These calculated values have been blurred a little, so none is exact.

Method: approximate DFT (r2SCAN); property: barrier to migration in the [1 0 0] direction; structure: Cr migration by the interstitial mechanism in GeO2 (P42/mnm, rutile, charge +3, unpaired electrons: 3); value: about 1.5 eV.
As for Mn migration by the interstitial mechanism in C (Fd-3m, diamond-cubic, charge +1), the migration energy (E_m) for three-dimensional transport with approximate DFT (r2SCAN) comes out at about 2.2 eV.
Q: What is the approximate DFT (r2SCAN) migration energy (E_m) for three-dimensional transport for diffusion of the F_O-V_O complex in α-quartz SiO₂ (P3₂21, trigonal, +1 charge state) (remark: r2SCAN's barrier changed by +0.31 eV from the smaller supercell to the larger, so it may not be converged in the cell's size; The r2SCAN search in 72 sites also met a path whose top is at only about 4.1 eV; At the highest saddle the closed shell isn't the lowest electronic state)? A: about 4.75 eV.
With exchange and correlation described by approximate hybrid DFT (HSE06), the migration energy (E_m) for three-dimensional transport for diffusion of the Ga_Y-V_Y complex in bixbyite Y₂O₃ (Ia3̄, cubic, -3 charge state) is about 2.30 eV.
The entry for migration of the Zr interstitial in wurtzite BeO (P6₃mc, hexagonal, +4 charge state) (remark: In r2SCAN a form with the displaced host atom further from the guest, or the host further rearranged, lies up to 0.1 eV below the lowest compact form) records the approximate DFT (r2SCAN) migration energy (E_m) for three-dimensional transport as about 1.97 eV.
With exchange and correlation described by approximate hybrid DFT (HSE06), the barrier to migration in the [1 0 1] direction for migration of the vanadium interstitial in monoclinic ZrO₂ (P2₁/c, monoclinic, +2 charge state, unpaired electrons: 3) is about 2.53 eV.
The approximate hybrid DFT (HSE06) result for the barrier to migration in the [0 0 1] direction of migration of the Ag interstitial in rutile SnO₂ (P4₂/mnm, tetragonal, +1 charge state) is 0.3 eV.
The approximate DFT (r2SCAN) data give the migration energy for two-dimensional diffusion in the (0 0 1) plane for H migration by the interstitial mechanism in BN (P63/mmc, hexagonal, charge +1) as about 0.9 eV.
The approximate DFT (r2SCAN) functional places the migration energy (E_m) for three-dimensional transport for diffusion of the Cl_Te-V_Te complex in zinc-blende CdTe (F4̄3m, cubic, +3 charge state) (remark: The guest and the vacancy have formal charges of one sign, so they may repel, and be kept together only by the definition; The lowest form's or the saddle's largest moves, in the smaller cell and then in HSE06, add up to over 0.8 Å, so HSE06's value is less sure) at about 1.25 eV.
Note that the approximate DFT (r2SCAN) barrier to migration in the [0 0 1] direction for migration of the Al interstitial in zircon-type HfSiO₄ (I4₁/amd, tetragonal, +3 charge state) is 0.67 eV.
Estimated migration energy (E_m) for three-dimensional transport for migration of the Cu interstitial in 4H-SiC (P6₃mc, hexagonal, +1 charge state) (approximate hybrid DFT (HSE06)): about 1.87 eV.
Modelling diffusion of the Cu_Zn-V_Zn complex in zinc-blende ZnTe (F4̄3m, cubic, -3 charge state) (remark: The guest and the vacancy have formal charges of one sign, so they may repel, and be kept together only by the definition) with approximate hybrid DFT (HSE06), one finds that the migration energy (E_m) for three-dimensional transport is about 1.33 eV.
We consider migration of the In interstitial in hexagonal La₂O₃ (P3̄m1, trigonal, +3 charge state) (remark: The lowest form's or the saddle's largest moves, in the smaller cell and then in HSE06, add up to over 0.8 Å, so HSE06's value is less sure), for which the approximate DFT (r2SCAN) migration energy for two-dimensional diffusion in the (0 0 1) plane is about 1.7 eV.
The approximate hybrid DFT (HSE06) prediction for the migration energy for two-dimensional diffusion in the (0 0 1) plane of migration of the S interstitial in hexagonal BN (P6₃/mmc, hexagonal, -2 charge state) is 1.26 eV.
According to approximate DFT (r2SCAN), the migration energy for two-dimensional diffusion in the (1 0 0) plane for migration of the C interstitial in monoclinic ZrO₂ (P2₁/c, monoclinic, -2 charge state) equals 1.8 eV.
System: diffusion of the Mg_Cu-V_Cu complex in fcc Cu (Fm3̄m, cubic); functional: approximate DFT (r2SCAN); migration energy (E_m) for three-dimensional transport: 1.1 eV.
